A fitted model's guesses for real and hypothetical materials (not simulated directly):

We ran ML-r2SCAN+rVV10 with HSE06 band edges on R-3 La4Ti3O12(0001) on P42/mnm SnO2(100) and found that its VBO (La₄Ti₃O₁₂ relative to SnO₂) is 2.03 eV. When LiB₃O₅ (210) covered by Cu₂SiSe₃ (010), lattice match 2 is calculated with ML-r2SCAN+rVV10 with HSE06 band edges, the VBO (Cu₂SiSe₃ relative to LiB₃O₅) is 4.40 eV. When Immm CsS(011) on I-42m Ag2BaGeS4(100) is calculated with ML-r2SCAN+rVV10 with HSE06 band edges, the VBO (CsS relative to Ag₂BaGeS₄) is 0.58 eV. When P-3m1 ZrSe2(0001) on R-3m CdCN2(11-20) is calculated with ML-r2SCAN+rVV10 with HSE06 band edges, the VBO (ZrSe₂ relative to CdCN₂) is -0.13 eV. We ran ML-r2SCAN+rVV10 with HSE06 band edges on Ge (110) covered by SrIn₂P₂ (10-10) and found that its VBO (SrIn₂P₂ relative to Ge) is 0.17 eV. We ran ML-r2SCAN+rVV10 with HSE06 band edges on NaYS₂ (0001) covered by LuPO₄ (100) and found that its VBO (LuPO₄ relative to NaYS₂) is -4.70 eV. When Bi₂Te₃ (0001) covered by CaO₂ (001) is calculated with ML-r2SCAN+rVV10 with HSE06 band edges, the VBO (CaO₂ relative to Bi₂Te₃) is -1.06 eV. We ran ML-r2SCAN+rVV10 with HSE06 band edges on In₂O₃ (110) covered by ZnTe (110) and found that its VBO (ZnTe relative to In₂O₃) is 2.39 eV. We ran ML-r2SCAN+rVV10 with HSE06 band edges on GaF₃ (01-12) covered by SrBi₂O₄ (100) and found that its VBO (SrBi₂O₄ relative to GaF₃) is 6.34 eV. We ran ML-r2SCAN+rVV10 with HSE06 band edges on Pnma TlF3(010) on R-3m KLuS2(10-11) and found that its VBO (TlF₃ relative to KLuS₂) is -3.58 eV. When P-31m Li2ZrF6(10-10) on P-4m2 InGaAs2(100) [zincblende (110)] is calculated with ML-r2SCAN+rVV10 with HSE06 band edges, the VBO (Li₂ZrF₆ relative to InGaAs₂) is -6.17 eV. When Fm-3m MgO(100) on Fm-3m Rb2SnCl6(111) is calculated with ML-r2SCAN+rVV10 with HSE06 band edges, the VBO (MgO relative to Rb₂SnCl₆) is 1.82 eV. When CsPbF₃ (100) covered by tetragonal PbTiO₃ (100) is calculated with ML-r2SCAN+rVV10 with HSE06 band edges, the VBO (PbTiO₃ relative to CsPbF₃) is -0.75 eV. We ran ML-r2SCAN+rVV10 with HSE06 band edges on SnO₂ (101) covered by CaO₂H₂ (0001) and found that its VBO (CaO₂H₂ relative to SnO₂) is 0.92 eV. When Pmn21 AgCu2PS4(110) on I-42d CdGeAs2(101), fit 2 is calculated with ML-r2SCAN+rVV10 with HSE06 band edges, the VBO (AgCu₂PS₄ relative to CdGeAs₂) is -0.69 eV. When P63/mmc Al5C3N(0001) on Fm-3m LiCl(100) is calculated with ML-r2SCAN+rVV10 with HSE06 band edges, the VBO (Al₅C₃N relative to LiCl) is 3.09 eV. We ran ML-r2SCAN+rVV10 with HSE06 band edges on AlInAs₂ (100) [zincblende (110)] covered by RbTmS₂ (10-14) (remark: 4f levels left out) and found that its VBO (RbTmS₂ relative to AlInAs₂) is -1.35 eV. When P-43n Ag3PO4(110) on Fd-3m La2Zr2O7(110) is calculated with ML-r2SCAN+rVV10 with HSE06 band edges, the VBO (Ag₃PO₄ relative to La₂Zr₂O₇) is 0.90 eV. We ran ML-r2SCAN+rVV10 with HSE06 band edges on Ag₂BaGeS₄ (001) covered by GeSb₂Te₄ (0001) and found that its VBO (GeSb₂Te₄ relative to Ag₂BaGeS₄) is 0.53 eV. We ran ML-r2SCAN+rVV10 with HSE06 band edges on MgNb₂O₆ (100) covered by Cu₃TaS₄ (110) and found that its VBO (Cu₃TaS₄ relative to MgNb₂O₆) is 2.47 eV. We ran ML-r2SCAN+rVV10 with HSE06 band edges on BaAu₂P₄ (001) covered by LaYO₃ (100) and found that its VBO (LaYO₃ relative to BaAu₂P₄) is -2.66 eV. We ran ML-r2SCAN+rVV10 with HSE06 band edges on CuInS₂ (101) covered by Gd₂Sn₂O₇ (110) (remark: 4f levels left out) and found that its VBO (Gd₂Sn₂O₇ relative to CuInS₂) is -2.20 eV. We ran ML-r2SCAN+rVV10 with HSE06 band edges on Sc₂S₃ (001) covered by SrTiO₃ (100), lattice match 2 and found that its VBO (SrTiO₃ relative to Sc₂S₃) is -1.58 eV. We ran ML-r2SCAN+rVV10 with HSE06 band edges on Pnnm Bi2O2S(110) on P4/nmm LaSF(001) and found that its VBO (Bi₂O₂S relative to LaSF) is 1.01 eV.